compound	symmetry	system	theory	remark	result
monoclinic SrTi₃O₇	Cm, no. 8	-	ML-hybrid DFT (HSE06)	without LO-TO splitting	top zone-centre optical mode 889 cm^-1
largely disordered IrMo on HfO₂, with 7 O/nm² at the interface	-	-	ML-DFT (r2SCAN)	a learned potential made the glass	unrelaxed W_ad 2.82 J m⁻²
tetragonal MgZnO₂	P-4m2, no. 115	-	ML-B3LYP	-	static dielectric constant κ 6.9
CuInSe₂(110) [I-42d] covered by ZrO₂(110) [Pca2₁]	-	-	ML-r2SCAN+rVV10	this method failed a lab check	work per unit area to separate the interface into two free surfaces 1.02 J m⁻²
cubic Li₂PdGa (111)	F-43m, no. 216	-	ML-DFT (PBEsol)	-	γ_surf 0.85 J m⁻²
tetragonal Cs₂MnI₅	P4/mmm, no. 123	-	ML-r2SCAN+U+rVV10	-	predicted electronic band gap 0.00 eV
Ce4CaNb5	I4/mmm	-	ML-DFT (r2SCAN)	-	E_f 0.18 eV/atom
hexagonal LaPd₅In	P6₃/mmc, no. 194	-	ML-DFT (r2SCAN)	-	rigidity modulus 40.9 GPa
K6Ga2Cu2PdS7	C2/m	at 300 K	ML-DFT (r2SCAN)	-	lattice contribution to thermal conductivity in the isotopically pure limit 0.83 W/(m K)
glassy Si₀.₆₂B₀.₃₂Zr₀.₀₆O₁.₅₅₂N₀.₁₉₂	-	-	ML-r2SCAN+rVV10	a learned potential made the glass	mass density 2.34 g/cm3
Ni3Cu	Pm-3m	Ni migration by the vacancy mechanism, path: the easiest	ML-r2SCAN on a learned potential's paths	-	activation barrier for hopping 1.07 eV
Rh(111) coating on Li₂CO₃(001)	-	-	ML-r2SCAN+rVV10 with HSE06 band edges	-	n-type barrier height 4.35 eV